Estimates from a network trained on simulations for real and hypothetical materials

| compound | space group | functional | remark | result |
|---|---|---|---|---|
| Si2Se5 | I4/m | ML-HSEsol | - | predicted E_gap 2.47 eV |
| Zr2Ag on GaN(000-1) | - | ML-r2SCAN with HSE06 band edges | this method failed a lab check | electron injection barrier 0.26 eV |